{"formula": "monoclinic Cu1 F3 Rb1", "sg": "P2_1/c", "case": "(111) surface, from the bulk band edges", "xc": "ML-r²SCAN", "electron affinity [eV]": 4.03}
{"formula": "Cs2Ni2GeF8", "sg": "P21/c", "case": "(010) surface, from the bulk band edges", "xc": "ML-HSE", "electron affinity [eV]": 1.17}
{"formula": "triclinic F12 Sb2 Tl1", "sg": "P-1", "case": "(001) surface, from the bulk band edges", "xc": "ML-HSE", "electron affinity [eV]": 7.15}
{"formula": "tetragonal Al4 As2 Ba1 O12", "sg": "I4/m", "case": "(123) surface, from the bulk band edges", "xc": "ML-HSE", "electron affinity [eV]": 2.08}
{"formula": "tetragonal Be1 Ge1 Sb2", "sg": "I-42d", "case": "(101) surface, from the bulk band edges", "xc": "ML-r2SCAN+rVV10", "electron affinity [eV]": 4.12}
{"formula": "monoclinic As1 F4 V1", "sg": "P2_1/c", "case": "(001) surface, from the bulk band edges", "xc": "ML-HSE", "electron affinity [eV]": 3.98}
{"formula": "Sr2H3F", "sg": "P-3m1", "case": "(0001) surface, from the bulk band edges", "xc": "ML-HSE", "electron affinity [eV]": 1.41}
{"formula": "monoclinic Ba2 Nd1 O6 Sm1", "sg": "P2_1/c", "case": "(11-3) surface, from the bulk band edges", "xc": "ML-HSE", "remark": "4f levels left out", "electron affinity [eV]": 1.55}
{"formula": "orthorhombic As1 H1 Mg1 O4", "sg": "Pnma", "case": "(010) surface, from the bulk band edges", "xc": "ML-HSE", "electron affinity [eV]": 3.02}
{"formula": "K3Ni2SbO6", "sg": "C2/m", "case": "(10-1) surface, from the bulk band edges", "xc": "ML-HSE", "electron affinity [eV]": 0.75}
{"formula": "trigonal Ca1 N2 Pb2", "sg": "P-3m1", "case": "(0001) surface, from the bulk band edges", "xc": "ML-r²SCAN", "electron affinity [eV]": 2.97}
{"formula": "monoclinic Bi4 O7 Pd1", "sg": "C2/m", "case": "(001) surface, from the bulk band edges", "xc": "ML-r²SCAN", "electron affinity [eV]": 4.02}
{"formula": "monoclinic Be1 P2", "sg": "C2", "case": "(20-1) surface, from the bulk band edges", "xc": "ML-HSE", "electron affinity [eV]": 3.93}
{"formula": "monoclinic Cu1 Dy1 O8 P1 U1", "sg": "P2_1", "case": "(10-1) surface, from the bulk band edges", "xc": "ML-r²SCAN", "remark": "4f levels left out", "electron affinity [eV]": 5.36}
{"formula": "orthorhombic Bi1 Nb1 O8 Sc2", "sg": "Cmmm", "case": "(010) surface, from the bulk band edges", "xc": "ML-r²SCAN", "electron affinity [eV]": 6.46}
{"formula": "half-Heusler LiAlGe", "case": "(110) surface, from the bulk band edges", "xc": "ML-HSE", "electron affinity [eV]": 3.56}